Rough figures, taken from calculations and perturbed at random.

The approximate r2SCAN+rVV10 with HSE06 band edges functional places the conduction offset (film less substrate) for Cs2PtCl6(111) (Fm-3m) on MoTe2(0001) (P63/mmc) at about -0.60 eV.
Here the conduction offset (film less substrate) for R3m MoS2(0001) on P-31m SrSb2O6(11-20) is given by approximate r2SCAN+rVV10 with HSE06 band edges as 0.02 eV.
The conduction offset (film less substrate) that approximate r2SCAN+rVV10 with HSE06 band edges assigns to BN(110) (F-43m) on RaF2(110) (Fm-3m) is about 0.79 eV.
Based on approximate r2SCAN+rVV10 with HSE06 band edges, the conduction offset (film less substrate) for RbLaSe2(10-11) (R-3m) on PaOBr3(001) (C2/m) is estimated at about 2.3 eV.
For Cmce P(010) on I-42m Cu2ZnGeSe4(101), the conduction offset (film less substrate) expected from approximate r2SCAN+rVV10 with HSE06 band edges is about 0.1 eV.
If you need the conduction offset (film less substrate) for HfS3(001) (P21/m) on BiVO4(010) (C2/c), approximate r2SCAN+rVV10 with HSE06 band edges gives 0.3 eV.
Going by approximate r2SCAN+rVV10 with HSE06 band edges, the conduction offset (film less substrate) for Fm-3m PbTe(111) on Pnnm InS(010) should be about -1.0 eV.
Note that the approximate r2SCAN+rVV10 with HSE06 band edges conduction offset (film less substrate) for Ca3GeO(100) (Imma) on AlF3(10-14) (R-3c) is about -1.69 eV.
Note on Ba4Ta2O9(0001) (P63/m) on GaN(111)A (F-43m): conduction offset (film less substrate) with approximate r2SCAN+rVV10 with HSE06 band edges is -0.57 eV.
Going by approximate r2SCAN+rVV10 with HSE06 band edges, the conduction offset (film less substrate) for PrOCl(001) (P4/nmm) on Ga2AsP(100) (P-4m2) [zincblende (110)] (remark: 4f levels left out) should be about 1.25 eV.
